Surrogate-model predictions

- ruthenium aluminide (110)/scandium tantalate (110): ML-estimated r2SCAN+rVV10 (remark: this method failed a lab check: work of separation) W_sep 1.3 J/m^2
- Im-3m Mo(100) on P63mc CdS(11-20): ML-estimated r2SCAN+rVV10 (remark: this method failed a lab check: work of separation) W_sep 2.34 J/m^2
- tin(110)/barium stannate (100): ML-estimated r2SCAN+rVV10 (remark: this method failed a lab check: work of separation) W_sep 1.33 J/m^2
- lithium telluride (110)/strontium selenide (100): ML-estimated r2SCAN+rVV10 W_sep 0.59 J/m^2